Surrogate-model predictions

formula	functional	remark	work of separation (WoS) [J/m2]
HfMo2(100) [Fd-3m] on top of Al(111) [Fm-3m]	ML-r²SCAN+rVV10	-	4.28
P213 PtAl(100) on Fm-3m KCl(100)	ML-r²SCAN+rVV10	this method failed a lab check: work of separation	0.39
ZrTe5(010) [Cmcm] on top of KCuO2(010) [Cmcm]	ML-r²SCAN+rVV10	this method failed a lab check: work of separation	0.19
FeAs2(010) [Pnnm] on top of Cu3TaSe4(110) [P-43m]	ML-r²SCAN+rVV10	-	0.65
HfSe3(10-1) [P21/m] on top of Sr2GeSe4(100) [Ama2]	ML-r²SCAN+rVV10	-	0.41
Nb3Au(110) [Pm-3n] on top of CrB4(100) [Pnnm]	ML-r²SCAN+rVV10	-	6
Im-3m Na(100) on P-3m1 La2O2S(01-11)	ML-r²SCAN+rVV10	this method failed a lab check: work of separation	0.38
SrGa4(112) [I4/mmm] on top of LaTe(100) [Fm-3m]	ML-r²SCAN+rVV10	-	1.2
TbAs(100) [Fm-3m] on top of PtP2(100) [Pa-3]	ML-r²SCAN+rVV10	this method failed a lab check: work of separation	1.66
Mg(10-11) [P63/mmc] on top of Pr2O2Se(01-11) [P-3m1]	ML-r²SCAN+rVV10	this method failed a lab check: work of separation	0.86
Pt2Te3(0001) [R-3m] on top of HfGeO4(001) [I41/a]	ML-r²SCAN+rVV10	this method failed a lab check: work of separation	0.35
Pnma Co2Si(101) on I4/mcm Zr2Si(211)	ML-r²SCAN+rVV10	-	4.48
Pb2ZrTiO6(100) [I4mm] [perovskite (110)] on top of BaTiO3(010) [Amm2]	ML-r²SCAN+rVV10	-	2.75
Sc3InN(110) [Pm-3m] on top of Ti3SiC2(10-12) [P63/mmc]	ML-r²SCAN+rVV10	-	2.36
Pm-3m SmRh(100) on Fd-3m Lu2Ti2O7(110)	ML-r²SCAN+rVV10	this method failed a lab check: work of separation	1.72
Co(0001) [P63/mmc] on top of Mg2NF(100) [I41/amd]	ML-r²SCAN+rVV10	this method failed a lab check: work of separation	1.55